Calculated results with some random noise added

polar orthorhombic HfO2, complex of substitutional Si on the Hf sublattice and Si at a Hf site by approximate HSE06 -> transition level below conduction band (0/-2) 1.69 eV